Estimated by a model fitted to DFT

Formula, Theory, Remark, Result
Au(001) bonded to V-ended V3Si(111), ML-r2SCAN+rVV10, "this method has passed no lab check, and failed one on pairs that react", separation work 3.6 J/m^2
La(001) bonded to TiO2-ended BaTiO3(001), ML-r2SCAN+rVV10, this method failed a lab check: a work of adhesion's change between two substrates, separation work 2.5 J/m^2
hexagonal Zn(0001) covered by WC-type ZrTe(10-10), ML-r2SCAN+rVV10, -, ideal work of separation (W_sep) 0.6 J/m^2
hexagonal K3Bi(0001) covered by cubic NiAl(110), ML-r2SCAN+rVV10, this method failed a lab check: work of separation, ideal work of separation (W_sep) 0.7 J/m^2
Pm-3m SrMg(110) on Fd-3m HfMo2(110), ML-r2SCAN+rVV10, -, ideal work of separation (W_sep) 2.3 J/m^2
C2/m Ni3Sn4(100) on Fm-3m Co2FeAl(111), ML-r2SCAN+rVV10, -, ideal work of separation (W_sep) 3.6 J/m^2
tetragonal BaAu2O4(100) covered by orthorhombic Nb2C(100), ML-r2SCAN+rVV10, this method failed a lab check: work of separation, ideal work of separation (W_sep) 5.1 J/m^2
Cmcm Gd3NbO7(010) on Pna21 MgGeN2(010), ML-r2SCAN+rVV10, -, ideal work of separation (W_sep) 1.2 J/m^2
orthorhombic Cu3Sn(001) covered by hexagonal ZrNi3(10-10), ML-r2SCAN+rVV10, -, ideal work of separation (W_sep) 3.5 J/m^2
anti-ThCr2Si2-type La2BiO2(101) covered by cubic Nb3Sn(110), ML-r2SCAN+rVV10, -, ideal work of separation (W_sep) 2.4 J/m^2
body-centered tetragonal In(101) covered by monoclinic Sr2Ru3O10(100), ML-r2SCAN+rVV10, -, ideal work of separation (W_sep) 1.7 J/m^2
P-62m Pt2Ge(10-10) on P63/m Nb3S4(10-10), ML-r2SCAN+rVV10, -, ideal work of separation (W_sep) 1.9 J/m^2
monoclinic Ga2Se3(010) covered by MAX-phase Ti2AlN(0001), ML-r2SCAN+rVV10, this method failed a lab check: work of separation, ideal work of separation (W_sep) 2.8 J/m^2
hexagonal WC(10-11) covered by cubic Laves phase YNi2(111), ML-r2SCAN+rVV10, -, ideal work of separation (W_sep) 3.5 J/m^2
L21 Co2FeAl(111) covered by hexagonal Ni3N(0001), ML-r2SCAN+rVV10, -, ideal work of separation (W_sep) 4.1 J/m^2
monoclinic LuTaO4(010) covered by tetragonal TaMoN(001), ML-r2SCAN+rVV10, this method failed a lab check: work of separation, ideal work of separation (W_sep) 1 J/m^2